At the ML-r²SCAN level, Al2 Ir1 Pb1 Pd2 in P4/mmm shows a predicted E_g of 0.00 eV. According to ML-r2SCAN+rVV10 with HSE06 band edges, cubic cuprous oxide (110) with a cubic lutetium oxide (110) overlayer has a valence-band edge of the film above that of the substrate of -2.08 eV.